tetragonal Hf2Ge(211)/wurtzite-kesterite Ag2ZnSiS4(010) stack | ML-r2SCAN+rVV10 (remark: this method failed a lab check) | work of separation per unit area: 1.71 J/m2
tetragonal Ti2N(210)/monoclinic ZrO2(110) stack | ML-r2SCAN+rVV10 (remark: this method failed a lab check) | work of separation per unit area: 2.41 J/m2
cubic LaSe(100)/rhombohedral Bi2Te2Se(0001) stack | ML-r2SCAN+rVV10 (remark: this method failed a lab check) | work of separation per unit area: 0.86 J/m2
B1 MgO(100)/triclinic HfZrO4(001) [baddeleyite (001)] stack | ML-r2SCAN+rVV10 (remark: this method failed a lab check) | work of separation per unit area: 1.60 J/m2
trigonal Pr2O3(0001)/cubic CaO(100) stack | ML-r2SCAN+rVV10 (remark: this method failed a lab check) | work of separation per unit area: 0.81 J/m2
4H SiC(11-20)/SiO2(001) (P41212) stack | ML-r2SCAN+rVV10 (remark: this method failed a lab check) | work of separation per unit area: 2.58 J/m2
tetragonal PdS(001)/tetragonal SnO2(100) stack, coincidence cell 2 | ML-r2SCAN+rVV10 (remark: this method failed a lab check) | work of separation per unit area: 0.72 J/m2
tetragonal MoO2(100)/CdI2-type PdTe2(0001) stack | ML-r2SCAN+rVV10 (remark: this method failed a lab check) | work of separation per unit area: 0.32 J/m2